Approximate values: calculated results with some random noise added.

With approximate r2SCAN+rVV10 with HSE06 band edges, the valence band offset ΔE$_{v}$ (positive if lower in ZrO$_{2}$) for a film of Sb$_{2}$Te$_{3}$(0001) on polar orthorhombic ZrO$_{2}$(100) is about 3.1 eV.
What does approximate r2SCAN+rVV10 with HSE06 band edges give for the valence band offset ΔE$_{v}$ (positive if lower in HfS$_{2}$) of Pn-3m SiC2N4(111) on P-3m1 HfS2(0001)? -0.42 eV.
The approximate r2SCAN+rVV10 with HSE06 band edges prediction for the valence band offset ΔE$_{v}$ (positive if lower in Ge$_{2}$As$_{2}$Te$_{5}$) of a film of Sm$_{2}$O$_{2}$Te(102) on Ge$_{2}$As$_{2}$Te$_{5}$(0001) (remark: 4f levels left out) is 0.4 eV.
Q: What is the approximate r2SCAN+rVV10 with HSE06 band edges valence band offset ΔE$_{v}$ (positive if lower in MgV$_{2}$O$_{6}$) for a film of InGaO$_{3}$(0001) on MgV$_{2}$O$_{6}$(10$\bar{1}$)? A: about -0.26 eV.
Note on a film of MgWO$_{4}$(110) on Gd$_{2}$Ti$_{2}$O$_{7}$(110) (remark: 4f levels left out): valence band offset ΔE$_{v}$ (positive if lower in Gd$_{2}$Ti$_{2}$O$_{7}$) with approximate r2SCAN+rVV10 with HSE06 band edges is about 0.27 eV.
What does approximate r2SCAN+rVV10 with HSE06 band edges give for the valence band offset ΔE$_{v}$ (positive if lower in SrTiO$_{3}$) of F-43m BeTe(110) on Pm-3m SrTiO3(110)? about 3.4 eV.
The valence band offset ΔE$_{v}$ (positive if lower in BaMg$_{2}$As$_{2}$) for Fm-3m CaF2(111) on P-3m1 BaMg2As2(0001), according to approximate r2SCAN+rVV10 with HSE06 band edges, is -6.42 eV.
Checked the approximate r2SCAN+rVV10 with HSE06 band edges valence band offset ΔE$_{v}$ (positive if lower in Cu$_{2}$O) for a film of Mg$_{3}$NF$_{3}$(100) on Cu$_{2}$O(110) and got -1.4 eV.
The approximate r2SCAN+rVV10 with HSE06 band edges number for the valence band offset ΔE$_{v}$ (positive if lower in GeTe) of a film of Bi$_{2}$O$_{2}$Se(103) on cubic GeTe(110) is about -2.1 eV.
The approximate r2SCAN+rVV10 with HSE06 band edges prediction for the valence band offset ΔE$_{v}$ (positive if lower in LaNbO$_{4}$) of a film of Ge(111) on LaNbO$_{4}$(22$\bar{1}$) is about 3.85 eV.
At the approximate r2SCAN+rVV10 with HSE06 band edges level, the valence band offset ΔE$_{v}$ (positive if lower in WSe$_{2}$) for Fd-3m Mg2GeO4(111) on P63/mmc WSe2(0001) is about -4.39 eV.
The valence band offset ΔE$_{v}$ (positive if lower in HfO$_{2}$) obtained with approximate r2SCAN+rVV10 with HSE06 band edges for a film of cubic CdS(110) on t-HfO$_{2}$(100) is 1.7 eV.
Here the valence band offset ΔE$_{v}$ (positive if lower in GaP) for a film of Si(110) on GaP(110) is given by approximate r2SCAN+rVV10 with HSE06 band edges as about 0.29 eV.
Approximate r2SCAN+rVV10 with HSE06 band edges predicts the valence band offset ΔE$_{v}$ (positive if lower in Cu$_{2}$ZnGeSe$_{4}$) for a film of rhombohedral GeTe(11$\bar{2}$0) on Cu$_{2}$ZnGeSe$_{4}$(101) to be about 0.80 eV.
Property: valence band offset ΔE$_{v}$ (positive if lower in ZnSiAs$_{2}$); system: a film of Ca$_{3}$WO$_{6}$(010) on ZnSiAs$_{2}$(110); approximate r2SCAN+rVV10 with HSE06 band edges value: -3.6 eV.
Question: For a film of BaB$_{2}$Se$_{6}$(001) on RbNdS$_{2}$(10$\bar{1}$1) (remark: 4f levels left out), what is the valence band offset ΔE$_{v}$ (positive if lower in RbNdS$_{2}$) in approximate r2SCAN+rVV10 with HSE06 band edges? Answer: -0.25 eV.
Based on approximate r2SCAN+rVV10 with HSE06 band edges, the valence band offset ΔE$_{v}$ (positive if lower in CdTe) for a film of Sr$_{2}$Si(100) on CdTe(110) is estimated at 1.14 eV.
The approximate r2SCAN+rVV10 with HSE06 band edges result for the valence band offset ΔE$_{v}$ (positive if lower in SiO$_{2}$) of a film of zinc-blende BN(110) on trigonal SiO$_{2}$(10$\bar{1}$0) is 1.4 eV.
